Machine-learning estimates for known or invented materials (not first-principles results)

With ML-r²SCAN+rVV10, we obtain for triclinic Te$_{12}$H$_8$BaBr$_3$O$_5$ (No. 2) an estimated direct gap E$_g$^dir of 0.66 eV.